ML-r²SCAN+rVV10 with HSE06 band edges gives a SnSe (100) (Pnma)/CdTe (110) (F-43m) junction a barrier height for holes going from SnSe to CdTe of 0.68 eV.
ML-r2SCAN predicts that the Ga–Sc antisite pair in ScGa3O6 (P-1, triclinic) (charge: 0) has a defect formation energy E_form of a closely spaced antisite pair of 0.32 eV.
an ML model of the study of adsorption in HSE06 (starting from r²SCAN+rVV10's structures) gives the (10-10) surface plane of Cs2PbC14Bi6 (P6/m, hexagonal) a ΔE_ads(CO) at the HSE06 level of -0.51 eV.
ML-r²SCAN+D4 gives the (010) surface plane of BO (Cmc2_1, orthorhombic) an E_vac − E_VBM of 6.38 eV.